crystal	space group	functional	reflectance at a wavelength of 550 nm [%]
Al4InAg5P2Pd9	P3m1	ML-r2SCAN meta-GGA	54
Nd$_6$AsP$_3$Se$_2$	#12	ML-r2SCAN meta-GGA	29
Al$_2$Cu$_6$La$_3$	Im-3m, #229	ML-r2SCAN meta-GGA	61
Ta4VC	P4/mcc	ML-r2SCAN meta-GGA	54
Er$_8$Mn$_3$OSe$_4$	R-3m, #166	ML-r2SCAN meta-GGA	37
IrLa$_3$Pd$_2$Zr$_3$	Amm2, #38	ML-r2SCAN meta-GGA	54
AuMg$_3$V$_6$	P-62m, #189	ML-r2SCAN+rVV10	57
Al$_2$Rh$_3$W	P4/mmm, #123	ML-r2SCAN meta-GGA	56
CaFe4Rh12	Im-3	ML-r2SCAN meta-GGA	68
Ni$_7$Rh$_3$	C2/m, #12	ML-r2SCAN meta-GGA	70
In$_8$Sr$_3$	Immm, #71	ML-r2SCAN meta-GGA	58
Cu$_4$LaZn$_2$	I4/mmm, #139	ML-r2SCAN meta-GGA	60